Machine-learning estimates for possibly hypothetical materials (not first-principles results):

[ML-DFT-r2SCAN] BaClF [C2/m]: electron polaron stabilization energy = 146 meV
[ML-DFT-r2SCAN] InScSO6 [P-31c]: electron polaron stabilization energy = 145 meV
[ML-DFT-r2SCAN] lead aluminate [Ama2, no. 40]: electron polaron stabilization energy = 212 meV
[ML-DFT-r2SCAN] InN5Zr3 [C2/m, no. 12]: electron polaron stabilization energy = 78 meV
[ML-DFT-r2SCAN] AlTlGe2SeS5 [C2]: electron polaron stabilization energy = 60 meV
[ML-r2SCAN+rVV10 and r2SCAN] cesium selenocyanate [P21/c, no. 14]: electron polaron stabilization energy = 72 meV
[ML-DFT-r2SCAN] sodium pentasulfide [Pnma, no. 62]: electron polaron stabilization energy = 77 meV
[ML-r2SCAN+rVV10 and r2SCAN] InSe2 [C2/m, no. 12]: electron polaron stabilization energy = 9 meV
[ML-DFT-r2SCAN] Al2Ca2O9Pb2 [Pc, no. 7]: electron polaron stabilization energy = 111 meV
[ML-DFT-r2SCAN] BaGaInO4 [P212121, no. 19]: electron polaron stabilization energy = 98 meV
[ML-DFT-r2SCAN] O10SSb2Te2 [C2/c, no. 15]: electron polaron stabilization energy = 192 meV
[ML-DFT-r2SCAN] C26H31NO3 [P1, no. 1]: electron polaron stabilization energy = 167 meV